A fitted model's guesses for real and hypothetical materials

[ML-r2SCAN+U] NaMnLaF6 [P321], at 300 K: κL along c = 1.35 W/m-K